Machine-learning estimates, not calculations

Task: estimate the estimated HSE06 result for diffusing Cu interstitials with charge 0 in polar orthorhombic HfO2.
Answer: long-range migration barrier 1.23 eV

Q: What does ML-predicted r2SCAN give for Ta_C–V_C pair [0] in SiC (4H)?
A: The migration enthalpy is 4.78 eV.

Q: What does ML-predicted r2SCAN give for the Ag interstitial in the +1 charge state in ZrO2 in P42/nmc (tetragonal)?
A: The diffusion barrier is 1.67 eV.